crystal  method  remark  E [GPa]
amorphous Mg50Al25Ti17W8 oxide  ML-r2SCAN+rVV10  a learned potential made the glass  120
a-(HfO2)0.578(ZrO2)0.311(Ta2O5)0.111  ML-r2SCAN+rVV10  a learned potential made the glass  136